{"formula": "YOF(011̄2) [R3̄m]/CsCl(110) [Pm3̄m] interface", "xc": "ML-r2SCAN+rVV10 with HSE06 band edges", "valence band offset of YOF with respect to CsCl [eV]": -0.25}
{"formula": "Cr3H3SiCO6", "sg": "P-3", "xc": "ML-r2SCAN+rVV10", "me* [mₑ]": 7.2}
{"formula": "B4 Hf1 Ni1 (010)", "sg": "Pbam", "xc": "ML-r²SCAN", "energy of hydrogen adsorption with the regularized-restored SCAN (r²SCAN) functional [eV]": -0.85}
{"formula": "Mn1 Rb2 S4 Sn1", "sg": "I4̄", "xc": "ML-HSE06", "estimated E_gap [eV]": 2.91}
{"formula": "Mg on top of a-SiO₂", "xc": "ML-r²SCAN", "remark": "a learned potential made the glass; this method failed a lab check", "eWF [eV]": 3.37}
{"formula": "O1 Si1 Sr3", "sg": "C2/m", "xc": "ML-r2SCAN+rVV10", "Drude plasma energy ħΩ_p [eV]": 0.77}
{"formula": "B4 O8 Ti1 (711̄)", "sg": "C2/m", "case": "from the bulk band edges", "xc": "ML-r²SCAN", "valence band maximum below the vacuum level [eV]": 8.33}
{"formula": "CuC₃N₄H₅S", "sg": "P2₁/c", "xc": "ML-r2SCAN+rVV10", "hole effective mass [mₑ]": 5.5}
{"formula": "YOF(0001) [R3̄m]/Sb₂Te₃(0001) [R3̄m] interface", "xc": "ML-r2SCAN+rVV10 with HSE06 band edges", "valence band offset of YOF with respect to Sb₂Te₃ [eV]": -2.74}
{"formula": "amorphous S64La36 oxynitride with 13% N", "xc": "ML-r²SCAN", "remark": "a learned potential made the glass", "estimated E_gap (incl. tail states) [eV]": 3.47}
{"formula": "Ni1 O8 Ti3", "sg": "Cmmm", "xc": "ML-r²SCAN", "hole effective mass [mₑ]": 1.60}
{"formula": "Au2 C1 Mo2 O2", "sg": "R3̄m", "xc": "ML-r²SCAN", "estimated E_gap [eV]": 0.00}
{"formula": "Au11 Ba1 Pt1", "sg": "C2/m", "xc": "ML-r²SCAN", "rigidity modulus [GPa]": 22.7}
{"formula": "6H-SiC(0001)–FeGe interface", "xc": "ML-r2SCAN with HSE06 band edges", "remark": "this method failed a lab check", "electron injection barrier [eV]": 0.88}
{"formula": "C1 Hf2 Zn1 (0001)", "sg": "P6₃/mmc", "xc": "ML-r²SCAN", "energy of hydrogen adsorption with the regularized-restored SCAN (r²SCAN) functional [eV]": -1.55}
{"formula": "Ge9 Si1 Sn28", "sg": "I4̄2d", "xc": "ML-r²SCAN", "rigidity modulus [GPa]": 28.0}
{"formula": "melt-quenched amorphous magnesium aluminum oxide (Al/(Mg+Al) = 0.22)", "xc": "ML-r²SCAN", "remark": "a learned potential made the glass", "energy of formation per atom [eV/atom]": -2.83}
{"formula": "At2 In1 La1", "sg": "Amm2", "xc": "ML-HSE06", "estimated E_gap [eV]": 0.48}
{"formula": "K2 Pt1 Se2", "sg": "Cmc2₁", "case": "at 300 K", "xc": "ML-r²SCAN", "monoisotopic lattice thermal conductivity [W/m·K]": 2.09}
{"formula": "Al(111) [Fm3̄m]/PbS(100) [Fm3̄m] interface", "xc": "ML-r2SCAN+rVV10 with HSE06 band edges", "remark": "this method failed a lab check", "electron injection barrier [eV]": -0.22}
{"formula": "Cu1 Ga1 La3 Se7", "sg": "P6₃", "xc": "ML-PBEsol", "ρ(300 K) [μΩ-cm]": 143}
{"formula": "Al1 I1 Na2 O6", "sg": "R3", "xc": "ML-HSE06", "high-frequency relative permittivity": 2.86}
{"formula": "Ag1 In1 Ru2", "sg": "Fm3̄m", "xc": "ML-r²SCAN", "compression modulus [GPa]": 172}
{"formula": "Sn5 Te6 (110)", "sg": "C2/m", "xc": "ML-r2SCAN+rVV10", "workfunction [eV]": 4.71}